Learned estimates of DFT results (not simulated directly)

ML-r²SCAN with HSE06 band edges run on InGaP2(110) contacted by Ti3Pd5 (remark: this method failed a lab check) finished: n-SBH = 0.8 eV
ML-r²SCAN run on AgC3N4H2 (Pna21) finished: estimated E_gap = 2.5 eV
ML-r²SCAN run on RbRuTeO6 (P312, trigonal), (2-1-12) face finished: ionization energy = 5.4 eV
ML-r²SCAN run on crystalline ZrRu on amorphous HfO2 (remark: a learned potential made the glass; this method failed a lab check) finished: effective work function (EWF) = 3.8 eV
ML-r²SCAN run on titanium (P6/mmm, hexagonal), aluminum dissolved at low concentration finished: heat of solution ΔH_sol from the pure element = -0.9 eV
ML-r²SCAN+rVV10 with HSE06 band edges run on TlSbTe2(01-12) [R-3m] deposited on Sn2S3(001) [Pnma] finished: valence band discontinuity ΔE_v (positive if higher in the film) = 0.8 eV
ML-r²SCAN run on a-Co-Si-B (15 at.% Si and 13 at.% B, balance Co) (remark: a learned potential made the glass) finished: density ρ = 7.8 g/cc
ML-HSE06 + spin-orbit coupling run on In0.3125Al0.5625Ga0.125Sb/AlSb0.875As0.125 heterostructure on GaSb(001) (remark: this method failed a lab check) finished: conduction band discontinuity ΔE_c (positive if higher in the second layer) = 0.0 eV
ML-r²SCAN+rVV10 run on WTe2 (P63/mmc), neutral W vacancy, W-rich finished: ΔE_f = 3.2 eV
ML-r²SCAN with HSE06 band edges run on AlN(000-1) contacted by ScSb (remark: this method failed a lab check) finished: n-SBH = 2.1 eV
ML-r²SCAN+rVV10 run on CsTiPo2 (C2/c, monoclinic), (1 1 -1) face finished: ionization energy = 3.6 eV
ML-HSE run on H12C14SeSO4 (P21/m) finished: estimated E_gap = 3.5 eV
ML-r²SCAN+rVV10 run on non-crystalline Si0.577N0.423:H (29 at.% H, 2.855 g/cm3) (remark: a learned potential made the glass) finished: E = 202 GPa
ML-r²SCAN run on NaMg7Mn7InO8 (C2/m, monoclinic) finished: ΔE_f = -1.8 eV per atom
ML-r²SCAN+rVV10 run on Sr2GeTe4 (I-4) finished: K_0 = 28 GPa
ML-r²SCAN+rVV10 run on ZnInAlS4 (I-4, tetragonal), (1 0 0) face finished: ionization energy = 6.7 eV
ML-HSE run on Na3Be2Cd5B3S13 (P1) finished: estimated E_gap = 3.5 eV
ML-r²SCAN+rVV10 run on K3NdAs2S8 (C2/c, monoclinic), (0 1 0) face, from the bulk band edges (remark: 4f levels left out) finished: ionization energy = 4.8 eV
ML-r²SCAN run on Ga4Zr3O12 (P4/nbm, tetragonal) finished: conduction-band effective mass = 0.7 m_0
ML-r²SCAN run on ScPt2Zn2Ga2 (R-3m, rhombohedral) finished: plasma energy ħω_p = 5.5 eV
an ML model of a dielectric-dependent hybrid + spin-orbit coupling run on SrSnO3/KTa0.5Nb0.5O3 on NdScO3(001) (remark: this method failed a lab check) finished: conduction band discontinuity ΔE_c (positive if higher in the second layer) = -0.6 eV
ML-r²SCAN+rVV10 run on bilayer CuV3NH4Br (remark: this method failed a lab check) finished: separation work = 0.36 J/m²
an ML model of the study of adsorption in HSE06 (starting from r²SCAN's structures) run on Sn4Os3Se14 (C2/m, monoclinic), (1 0 1) face finished: H adsorption energy (HSE06) = -0.6 eV
ML-r²SCAN+rVV10 run on non-crystalline tin zinc gallium oxide (Sn0.85Zn0.1Ga0.05O1.875) (remark: a learned potential made the glass) finished: density ρ = 6.5 g/cc